In place of calculations or measurements, all entries below give a machine-learned model's estimate of what the named method would yield. Some random noise has been added.

For reference, the estimated hybrid DFT (HSE06) binding energy of the complex (neutral pair from neutral constituents, energy cost of separating the pair) for fluorine at an interstitial site complexed with ruthenium on the tungsten site in 2H-WS$_{2}$ (P6$_{3}$/mmc) is 0.8 eV.
With the estimated DFT (r2SCAN) functional, the minimum segregation energy (interface minus semiconductor interior, at the most favourable site) for the amorphous Al2Mg2O5/Si(001) heterointerface hosting beryllium substituting for Si (remark: an idealized interface; a learned potential made the glass) works out to -0.8 eV.
For the N_Ge–Ru_Ge pair in zinc-blende SiGe (F-43m, #216, chemically ordered alloy), estimated hybrid DFT (HSE06) gives the Eb (neutral defects, energy released on pairing) as 1.42 eV.
When the Cu(111)/aluminium diboride-structured MgB2(10-11) interface after the addition of boron at a coverage of 3/4 ML (remark: this method has passed no lab check, and failed one on pairs that react) is treated with estimated r2SCAN+rVV10, the relaxed work of separation (impurity left on the energetically preferred surface) is 2.63 J m-2.
The relaxed separation work that estimated r2SCAN+rVV10 assigns to the In(101)/ZrO2(001) (baddeleyite type) stack with an amount of chlorine equivalent to 1.27 ML between the layers (remark: this method failed a lab check: a work of adhesion's change between two substrates) is 0.35 J m-2.
